Estimates, from a fitted model

As discussed, the ML-estimated direct gap of GaP0.94Bi0.06 is 1.7 eV.
La0.63Bi1.37S3 sample notes — ML-estimated direct band gap should be 1.80 electron volts.